Estimated by a model fitted to DFT

| formula | space group | system | method | remark | (3-/4-) CTL above the VBM [eV] |
|---|---|---|---|---|---|
| α-Al2O3 | No. 167 | Li–Li complex (Li_Al–Li_Al) | estimated HSE06 | shallow levels aren't counted | 3.07 |